Estimated by a model fitted to DFT

Fm-3m Pd(100) on R-3m CaUO4(01-12) | ML-r2SCAN+rVV10 (remark: this method failed a lab check: work of separation) | work of separation 1.2 J/m²
cubic InAs (100) with a hexagonal V$_2$AlC (0001) overlayer | ML-r2SCAN+rVV10 (remark: this method failed a lab check: work of separation) | work of separation 3.1 J/m²